Surrogate-model predictions

theta-Al2O3 (space group C2/m), Na on Al's site next to Zr on Al's site
functional: estimated HSE06
binding energy (positive if they attract) (between neutral defects): 4.97 eV

bixbyite Y2O3, Cl_i defect paired with Sn occupying one Y site at nearest-neighbour distance
functional: estimated HSE06
energy lowering upon pairing, Sn_Y(+1) + Cl_i(+2) → Sn_Y–Cl_i(+3): -0.2 eV

monoclinic HfO2, interstitial Fe paired with the Ca-on-Hf substitution at nearest-neighbour distance
functional: ML-estimated HSE06
remark: shallow levels aren't counted
transition level above valence band (-1/-2): 4.21 eV

C (space group Fd-3m), S migration by the vacancy mechanism, diamond-cubic, on C's site, paired with a vacancy of C, charge +1
functional: surrogate r2SCAN
diffusion barrier: 7.99 eV

wurtzite GaN (space group P63mc), Te at a site normally held by N adjacent to Re at a site normally held by Ga
functional: ML-estimated HSE06
binding energy (positive if they attract) (Re_Ga(0) + Te_N(+1) → Re_Ga–Te_N(+1)): 0.61 eV

β-Si3N4, single Mn interstitial immediately neighbouring a single Mn atom replacing Si
functional: ML-estimated HSE06
pair binding energy for a Fermi level at the valence band's top: 0.04 eV

litharge-type SnO, W in interstitial configuration [+1]
functional: ML-estimated r2SCAN
diffusion barrier: 1.11 eV

diamond cubic Si (space group Fd-3m), Bi_Si-Li_i complex
functional: surrogate HSE06
binding energy (positive if they attract) (between neutral defects): 0.18 eV

cuprite (Cu2O), Ba at a site normally held by Cu and S substituting for O side by side
functional: surrogate HSE06
binding energy with the Fermi level at the conduction band's bottom: -0.05 eV

beta-Ga2O3 (space group C2/m), fluorine on the oxygen site next to interstitial fluorine
functional: estimated HSE06
complex binding energy for total charge +2: -0.02 eV

TiN (space group Fm-3m), Cl_N-V_N pair, rock-salt
functional: ML-estimated r2SCAN
migration barrier: 3.62 eV

tungstenite (WS2) (space group P63/mmc), nearest-neighbour configuration of the Co_i defect and F occupying one S site
functional: surrogate HSE06
binding energy (positive if they attract) (between neutral defects): 0.89 eV

rock-salt MgO, 1NN complex of the Nb_Mg substitutional defect with a single Li interstitial
functional: ML-predicted HSE06
charge-conserving binding energy for Nb_Mg(+1) + Li_i(+1) → Nb_Mg–Li_i(+2): -0.29 eV

wurtzite AlN (space group P63mc), Cl interstitial and a single Nb atom replacing Al on neighbouring sites
functional: estimated HSE06
remark: shallow levels aren't counted
E(0/-1) − E_VBM: 4.35 eV

Al, Cd(Al) diffusing via V(Al), fcc
functional: estimated r2SCAN
migration barrier: 0.77 eV

hexagonal La2O3 (space group P-3m1), Mo at a site normally held by La with Si substituting for O as its nearest neighbour
functional: ML-HSE06
remark: shallow levels aren't counted
transition level above valence band (+5/+3): 2.41 eV